RbK2PtO4 (I-4m2) | ML-r²SCAN (remark: without LO-TO splitting) | ω_max(Γ): 725 cm-1
orthorhombic Ni₅PdPt₆ (Cmmm, orthorhombic) | ML-r²SCAN | bulk modulus B: 227 GPa
trigonal LiScSe₂ (P3̄m1, trigonal) | ML-r²SCAN+rVV10 | bulk modulus B: 51.5 GPa
GaSb(001) covered by Pt₃Si | ML-r²SCAN | energy per unit interface area: 0.08 J m⁻²
tetragonal Li₂CaGeO₄ (lithium calcium germanate) (I4̄2m, tetragonal), F on the O site | ML-HSE (remark: further charges may be stable) | (+1/0) thermodynamic transition level above the valence band edge: 4.46 eV
Zn0.4375Cd0.5625Se/Al0.625Ga0.375As0.4375P0.5625 on InP0.9375Sb0.0625(110) | ML-HSE06 + SOC (remark: this method failed a lab check) | ΔEv (first layer relative to the second layer): -0.64 eV
TiO₂(110) (rutile type) with a NiAl(110) overlayer | ML-r²SCAN+rVV10 with HSE06 band edges | barrier height ΦBn: 0.35 eV
monoclinic Cr₃Si₃Te₆As₂Se₆ (P2₁/m, monoclinic), pair of Si_As and As_Si antisite defects, charge: 0 | ML-r²SCAN+rVV10 | swap energy ΔE_swap for two nearby atoms: 1.19 eV